Estimates from a network trained on simulations for possibly hypothetical materials (not first-principles results)

- Cu2GaSTe2 (No. 9): ML-r2SCAN+rVV10 energy of formation -0.32 eV per atom
- Cr (Im-3m), dilute Ca solute: ML-r2SCAN heat of solution from its element 3.74 eV